Approximate values from a learned model for materials that may not exist:

Calculations on a F_O center in ordered Mg0.75Zn0.25O (P-43m) (in the growth that favours it most) with ML-r²SCAN with HSE06 band edges (remark: further charges may be stable) yield a midgap formation energy of -0.11 eV.